Machine-learning estimates, not calculations

ML-estimated r²SCAN predicts that diffusion of interstitial S in HfO₂ in P2₁/c, No. 14 (monoclinic, net charge 0) has a migration barrier of 1.7 eV.
ML-HSE gives a B_{Al}-Oᵢ pair in alpha-Al₂O₃ a binding energy (positive if they attract) (B_Al(+1) + O_i(+1) → B_Al–O_i(+2)) of 1.25 eV.
ML-estimated r²SCAN predicts that diffusion of interstitial Al in Si (singly negative) has a migration barrier of 1 eV.
surrogate HSE gives Sc on Ga's site next to Se on N's site in wurtzite GaN in P63mc a binding energy (positive if they attract) (between neutral defects) of -0.03 eV.
ML-HSE gives N on O's site next to interstitial O in beta-Ga2O3 in C2/m a binding energy (positive if they attract) (Fermi level at mid-gap) of 0.78 eV.
ML-predicted HSE gives As on Si's site next to interstitial Na in 4H-SiC in P63mc a binding energy (positive if they attract) (Fermi level at mid-gap) of -0.45 eV.